Estimates from a network trained on simulations:

Ca2Sn2As3P (C2) by ML-r2SCAN+rVV10 and r2SCAN → (k_t²)_max 6.10 %
C$_{13}$H$_{24}$N$_{2}$O (P2/c, no. 13) by ML-r2SCAN+rVV10 → valence band DOS mass 9.8 m_e
Ca$_{5}$Ga$_{2}$Ag$_{3}$SbPt$_{4}$ (R3m, no. 160) by ML-r²SCAN → formation energy with SOC -0.74 eV per atom
MgZnTeS (R3m, no. 160), S-site vacancy by ML-DD-RSH-CAM (remark: further charges may be stable) → (0/−1) defect level below the bottom of the conduction band 0.55 eV
Ca$_{2}$Ag$_{3}$In (Fmmm, no. 69) by ML-r²SCAN → max. plasma freq. 5.36 eV
K$_{2}$O(SeO$_{3}$)$_{2}$ (Pba2, no. 32) by ML-HSE → estimated E$_{g}$^dir (with SOC) 4.99 eV
Ni$_{2}$Ir$_{6}$Pt (C2/m, no. 12) by ML-r²SCAN → cohesion energy 6.38 eV per atom
ZnIn10Ga5Mo12Ru2 (I4/mmm) by ML-r²SCAN → interband contribution to ε$_{2}$ at 0.75 eV 33.6
Pd$_{2}$Zn$_{11}$ (I$\bar{4}$3m, no. 217) by ML-r²SCAN → elastic constant C$_{44}$ 57.8 GPa
Nb$_{2}$O$_{5}$(001) covered by AlGa$_{3}$N$_{4}$(010) [wurtzite (11-20)] by ML-r2SCAN+rVV10 → minimum interfacial distance 1.81 Å
Ta$_{2}$NiSe$_{7}$ (C2/m, no. 12) by ML-r2SCAN+rVV10 → A$_{U}$ 3.6
Mn$_{4}$Cr$_{2}$C$_{5}$ (C2/m, no. 12) by ML-r²SCAN → avg. Im ε$_{inter}$ for λ from 800 to 2500 nm 35.6
HfTiAsAl (I-4m2) by ML-r²SCAN → minimum principal-axis bare plasma energy ħω_p,min 2.55 eV
YScAgAu (P4mm) by ML-r²SCAN → density of states at the Fermi energy including spin-orbit interaction 0.612 per eV per atom
RaCu$_{2}$Se$_{2}$ (Pnma, no. 62) by ML-r²SCAN → elastic constant C$_{12}$ 43 GPa
ScMnSi$_{2}$ (Pbam, no. 55) by ML-r²SCAN → resistivity–mean free path product (ρλ) 38.2 ×10⁻¹⁶ Ω m²